# Approximate values from a learned model for possibly hypothetical materials (not first-principles results)

Q: What does ML-DFT-r2SCAN give for Br42Cl6GaNa24Pr7 (P21)?
A: The electronic permittivity by r2SCAN is 2.97.

Task: estimate the ML-DFT-r2SCAN result for Dy3CrO6 (R-3).
Answer: electronic permittivity 4.17

Q: What does ML-DFT-r2SCAN give for In4Lu2O9 (P-3c1)?
A: The electronic permittivity is 4.24.

Q: What does ML-DFT-HSE06 give for AlO8Sr4Ta (Cmmm)?
A: The electronic permittivity is 3.61.

Q: What does ML-DFT-HSE06 give for Cs2F6PbSr (Fm-3m)?
A: The electronic permittivity is 2.32.

Task: estimate the ML-DFT-HSE06 result for WN2 (R-3m).
Answer: electronic permittivity 8.8

Q: What does ML-DFT-r2SCAN give for AsHf3Mg3S15Sb3 (C2/m)?
A: The electronic permittivity by r2SCAN is 7.80.

Task: estimate the ML-DFT-HSE06 result for GeO14Pb3Sc4 (P-1).
Answer: electronic permittivity 4.84